Learned estimates of DFT results (not simulated directly).

GaGe2AsO8(100) (space group I-42d) was studied in ML-r2SCAN, where its ionization energy equals 8.2 eV. Within ML-r2SCAN, Y2PdPtS7(311) (space group C2/c) is found to have an ionization energy of 5.6 eV. Sn2O(PO4)2(110) (space group Pnma) was studied in ML-r2SCAN, where its ionization energy equals 7.9 eV. The (010) surface of RuO(OH) (space group Pmn21) was studied in ML-r²SCAN+U, where its ionization energy equals 3.6 eV. Within ML-r²SCAN+rVV10, Sr4Hf3Si(BO3)8(101) (space group P-1) is found to have an ionization energy of 6.5 eV. The (102) surface of Co2SiO4 (space group I-42d) was studied in ML-r2SCAN, where its ionization energy equals 5.6 eV. Within ML-r²SCAN+rVV10, Cu2O(NO3)F(010) (space group Fdd2) is found to have an ionization energy of 6.8 eV. Within ML-r2SCAN, BaCu4O5(131) (space group C2/m) is found to have an ionization energy of 4.3 eV. KPS2(411) (space group I-43m) was studied in ML-r2SCAN, where its ionization energy equals 4.9 eV. Sr3WN4(010) (space group C2/c) was studied in ML-r2SCAN, where its ionization energy equals 2.5 eV. The (2-1-12) surface of Ni6La2O9 (space group P-31m) was studied in ML-r2SCAN, where its ionization energy equals 4.1 eV. Within ML-r2SCAN, the (001) facet of rankinite (tricalcium disilicate) is found to have an ionization energy of 5.8 eV. Within ML-r2SCAN, Cu2BeBr4(110) (space group I-42m) is found to have an ionization energy of 5.7 eV. Within ML-r2SCAN, Dy2SiO4Se(120) (space group Pbcm) (remark: 4f levels left out) is found to have an ionization energy of 5.4 eV. Within ML-r2SCAN, the (001) surface of Ag5Hg4P8Cl5 (space group C2/m) is found to have an ionization energy of 6.3 eV. YbGa11N12(010) (space group Cmc21) was studied in ML-r²SCAN+rVV10, where its ionization energy equals 5.4 eV. Within ML-r²SCAN+rVV10, GaSBr(001) (space group Pbca) is found to have an ionization energy of 7.2 eV. Within ML-r²SCAN+D4, the (130) surface of Y3CuHg2B2S10 (space group Cmc21) is found to have an ionization energy of 5.4 eV. Cs2PCl7(111) (space group Fm-3m) was studied in ML-r²SCAN+rVV10, where its ionization energy equals 6.3 eV. The (100) facet of titanium(IV) oxide (TiO2) (space group Fm-3m) was studied in ML-r²SCAN+rVV10, where its ionization energy equals 7.6 eV. Cd2SbAs2Cl(110) (space group C2/c) was studied in ML-r²SCAN+rVV10, where its ionization energy equals 5.2 eV. Within ML-r2SCAN, Ba3Na3PtAu3O12(2-21) (space group P-1) is found to have an ionization energy of 4.4 eV. Within ML-r2SCAN, CaY2Se4(100) (space group Pnma) is found to have an ionization energy of 5.4 eV. The (100) facet of calcium magnesium dioxide (CaMgO2) (space group C2/m) was studied in ML-r²SCAN+rVV10, where its ionization energy equals 4.8 eV. Lu4Zr3PtO14(10-14) (space group R-3m) was studied in ML-r²SCAN+rVV10, where its ionization energy equals 5.3 eV. CaLa2PdO5(101) (space group P4/mbm) was studied in ML-r2SCAN, where its ionization energy equals 4.2 eV. The (010) facet of barium zinc fluoride (BaZnF4) (space group Cmc21) was studied in ML-r²SCAN+rVV10, where its ionization energy equals 7.6 eV. Ge3SnO8(011) (space group Immm) was studied in ML-r2SCAN, where its ionization energy equals 8.2 eV. Within ML-r2SCAN, ScSi4C4N(100) (space group C2) is found to have an ionization energy of 4.5 eV. The (11-23) surface of BeZnGa2AlSb3S2 (space group R3m) was studied in ML-r2SCAN, where its ionization energy equals 5.0 eV. Within ML-r2SCAN, Hf3Sn7O20(010) (space group Cmmm) is found to have an ionization energy of 7.6 eV. GdYSb2O6(013) (space group Pmma) was studied in ML-r2SCAN, where its ionization energy equals 5.3 eV.